Approximate values from a learned model for known or invented materials (not simulated directly)

When a CaBi2O4(010) slab (Pccn) (from the bulk band edges) is calculated with ML-r²SCAN, the ionization energy is 5.39 eV.

We ran ML-HSE06 on a Ho3GaO6(110) slab (Cmc21) (from the bulk band edges) (remark: 4f levels left out) and found that its ionization energy is 6.31 eV.

When a DyScGeO5(111) slab (Pbam) (from the bulk band edges) is calculated with ML-r²SCAN (remark: 4f levels left out), the ionization energy is 6.82 eV.

When a Sm2B4O9(01-1) slab (P-1) (from the bulk band edges) is calculated with ML-r²SCAN (remark: 4f levels left out), the ionization energy is 7.15 eV.

We ran ML-HSE06 on the (010) surface of Bi3BO6 (Cmc21) (from the bulk band edges) and found that its ionization energy is 6.42 eV.

When a Na3Y(PO4)2(201) slab (C2/m) (from the bulk band edges) is calculated with ML-r²SCAN, the ionization energy is 5.83 eV.

When the (20-1) surface of Rb3Ca(PO4)2 (C2/m) (from the bulk band edges) is calculated with ML-r²SCAN, the ionization energy is 5.04 eV.

When the (10-1) surface of Ba8GeMo7O32 (P2) (from the bulk band edges) is calculated with ML-HSE06, the ionization energy is 7.39 eV.

When a Ba7GeN6(100) slab (Pbcn) (from the bulk band edges) is calculated with ML-HSE06, the ionization energy is 1.91 eV.

We ran ML-HSE06 on the (101) surface of Ca4Bi2O (I4/mmm) (from the bulk band edges) and found that its ionization energy is 2.97 eV.

We ran ML-r2SCAN+rVV10 on a CsSbS2(110) slab (P21/c) (from the bulk band edges) and found that its ionization energy is 4.33 eV.

We ran ML-r²SCAN on the (112) surface of LuSbO4 (I41/amd) (from the bulk band edges) and found that its ionization energy is 7.88 eV.

When an InFe3I3Br9(100) slab (P-43m) (from the bulk band edges) is calculated with ML-r2SCAN+U, the ionization energy is 7.08 eV.

When the (010) surface of Ba3CaPaSbO9 (Pma2) (from the bulk band edges) is calculated with ML-HSE06, the ionization energy is 5.50 eV.

We ran ML-HSE06 on an InSbS3(121) slab (Pnma) (from the bulk band edges) and found that its ionization energy is 6.60 eV.

When the (010) surface of MgWON2 (Pmc21) (from the bulk band edges) is calculated with ML-r²SCAN, the ionization energy is 5.66 eV.

We ran ML-r2SCAN+U on a Sr2Ca3O8(110) slab (C2/m) (from the bulk band edges) and found that its ionization energy is 4.19 eV.

When a rubidium hypophosphite(001) slab (Pnma) (from the bulk band edges) is calculated with ML-r²SCAN, the ionization energy is 6.06 eV.

We ran ML-r²SCAN on the (111) surface of YPS (Pnma) (from the bulk band edges) and found that its ionization energy is 4.26 eV.

When a ScSiO3(10-10) slab (P-31m) (from the bulk band edges) is calculated with ML-HSE06, the ionization energy is 6.08 eV.

When the (51-1) surface of La2CdB10O19 (C2) (from the bulk band edges) is calculated with ML-r²SCAN, the ionization energy is 7.30 eV.

When the (121) surface of Ac2S3 (Pnma) (from the bulk band edges) is calculated with ML-r2SCAN+rVV10, the ionization energy is 5.34 eV.

When a Li3CoFeS4(010) slab (Cm) (from the bulk band edges) is calculated with ML-HSE06, the ionization energy is 6.18 eV.

When a Ba2ZrTe4(001) slab (I4/mmm) (from the bulk band edges) is calculated with ML-HSE06, the ionization energy is 4.64 eV.

We ran ML-r²SCAN on a Sr2AuSbO6(010) slab (P21/c) (from the bulk band edges) and found that its ionization energy is 6.43 eV.

When the (100) surface of GaC12N2H10Br2 (P-1) (from the bulk band edges) is calculated with ML-r2SCAN+rVV10, the ionization energy is 5.95 eV.

We ran ML-HSE06 on an Y3NiAlS7(11-20) slab (P63) (from the bulk band edges) and found that its ionization energy is 5.21 eV.

We ran ML-HSE06 on a CoPt(NH3)4(C2O4)2·4H2O(001) slab (I222) (from the bulk band edges) and found that its ionization energy is 6.75 eV.

When a La3RhTe3(310) slab (I4132) (from the bulk band edges) is calculated with ML-HSE06, the ionization energy is 4.03 eV.

We ran ML-HSE06 on a SnBrF(001) slab (P4/nmm) (from the bulk band edges) and found that its ionization energy is 6.95 eV.

We ran ML-HSE06 on a CsSm3F10(111) slab (Fm-3m) (from the bulk band edges) (remark: 4f levels left out) and found that its ionization energy is 9.66 eV.

When an Y2W2O9(100) slab (Pbcn) (from the bulk band edges) is calculated with ML-HSE06, the ionization energy is 8.36 eV.